Values estimated by a neural network for possibly hypothetical materials (not simulated directly).

Calculations on a single V ↔ Zn site swap in V2Ir3Zn intermetallic (P4/mmm) (charge: 0) with ML-r2SCAN yield an antisite pair formation energy (nearby sites) of 0.28 eV.
Calculations on SiO2 covered by Pb3Ta with ML-r2SCAN (remark: a learned potential made the glass; this method failed a lab check) yield an eWF of 4.01 eV.
With ML-r2SCAN, we obtain for TaNbVIr intermetallic (P4mm) an unscreened plasma frequency of 4.16 eV.
Calculations on In0.25Ga0.75N/Mg0.375Cd0.25Zn0.375O on ZnO(10−10) with ML-HSE06 + spin-orbit coupling (remark: this method failed a lab check) yield a barrier height for holes going from the first layer to the second layer of 0.41 eV.
Calculations on Rb2STe2Zn2 (C2/m) with ML-HSE06 yield an estimated electronic band gap of 2.59 eV.
Calculations on Ca4F2Sb3Sr2 (I4/mmm) with ML-r2SCAN+rVV10 yield an estimated electronic band gap of 0.00 eV.
Calculations on the Sb(0001)/ML SnSe2 junction with ML-r2SCAN+rVV10 yield a Wad (unrelaxed) of 0.30 J/m².
Calculations on glassy Ga2O3-SnO2-HfO2 (molar ratio 23.5:43.2:33.3) with ML-r2SCAN+rVV10 (remark: a learned potential made the glass) yield a density (d) of 6.97 g/cm^3.